- tetragonal Ce1 Ge4 Ni4 Sr1 (space group P4/mmm): ML-r²SCAN predicted electronic band gap 0.00 eV